According to ML-r²SCAN, the (112) surface of Mg5Au6Ga in Immm has an E_vac − E_F of 4.16 eV. According to ML-r²SCAN+rVV10, a cubic gadolinium titanate (110)/rhombohedral SrNiF6(10-10) stack (remark: this method failed a lab check) has an ideal work of separation of 0.76 J m-2. According to ML-r²SCAN, a dilute In solute in Mn in I-43m has an enthalpy of solution from the pure element of -0.15 eV. According to ML-r²SCAN+rVV10, GaSBr in Pca21 has a m_e* of 0.41 mₑ. According to an ML model of the study of adsorption in HSE06+D4 (starting from r²SCAN's structures), the (100) surface of hafnium rhodium boride (HfRh3B) in Pm-3m has a H* adsorption energy ΔE_ads (hybrid DFT, HSE06+D4) of -0.80 eV. According to ML-r²SCAN+rVV10, glassy Si0.91Ca0.09O1.461N0.299 (remark: a learned potential made the glass) has a Young's modulus of 89 GPa. According to ML-r²SCAN+rVV10, glassy (Ta2O5)0.59(Bi2O3)0.31(Al2O3)0.1 (remark: a learned potential made the glass) has a density of 7.74 g/cm3. At the ML-HSE06 level, the (100) surface of barium zirconium antimonide (Ba5Zr2Sb6) in Pbam (from the bulk band edges) shows a VBM depth below vacuum of 3.21 eV.